Output of a DFT surrogate.

Crystal & Functional & Remark & Formation energy [eV/atom] \\
\hline
amorphous Si46Sr42Ti12 oxynitride with 37% N & ML-r2SCAN & a learned potential made the glass & -2.43 \\